Machine-learning estimates, not calculations

zinc-blende SiGe (space group F-43m), C on the Ge sublattice in the first coordination shell of Cr at an interstitial site, an ordered alloy by estimated HSE06 (remark: shallow levels aren't counted) => +1/0 transition level relative to the CBM (downward) 0.46 eV
wurtzite BeO, Si on the Be sublattice next to the Co_i defect by ML-HSE06 (remark: shallow levels aren't counted) => charge transition level (0/-1) below the conduction band minimum 2.37 eV
wurtzite AlN, Sc_Al-Sn_Al complex by ML-HSE06 (remark: shallow levels aren't counted) => depth of the +1/-1 level below the CBM 1.24 eV
monoclinic ZrO2, Mg substituting for Zr immediately neighbouring one Zn atom in place of a host Zr atom by ML-predicted HSE06 (remark: shallow levels aren't counted) => charge transition level (-1/-2) below the conduction band minimum 3.75 eV
zinc-blende GaAs, nearest-neighbour configuration of a single P atom replacing Ga and the Li interstitial by ML-estimated HSE06 (remark: shallow levels aren't counted) => transition level below conduction band (+1/-1) 0.03 eV
α-quartz SiO2 (space group P3221), nearest-neighbor pair of a Li_i interstitial and substitutional P on the Si sublattice by estimated HSE06 (remark: shallow levels aren't counted) => depth of the 0/-2 level below the CBM 0.19 eV
zircon-type HfSiO4, N substituting for O next to the Ge-on-Hf substitution by surrogate HSE06 (remark: shallow levels aren't counted) => +1/0 transition level relative to the CBM (downward) 5.5 eV
β-Ga2O3 (space group C2/m), F on O's site next to interstitial F by ML-HSE06 (remark: shallow levels aren't counted) => depth of the +1/0 level below the CBM 3.67 eV